Machine-learning estimates, not calculations

BaAg₅ (10-10) grown on KCl (100)
functional: ML-predicted r2SCAN+rVV10
remark: this method failed a lab check: work of separation
W_sep: 0.39 J m⁻²

I4/mmm SrGa4(101) on I4/mcm CoSn2(100)
functional: ML-predicted r2SCAN+rVV10
W_sep: 1.55 J m⁻²

V (110)/corundum-type Ga₂O₃ (0001) stack
functional: ML-predicted r2SCAN+rVV10
remark: this method failed a lab check: a work of adhesion's change between two substrates
W_sep: 2.47 J m⁻²

Nb₂AlC (0001) grown on Ba₃V₂O₈ (0001)
functional: ML-predicted r2SCAN+rVV10
remark: this method failed a lab check: work of separation
W_sep: 0.38 J m⁻²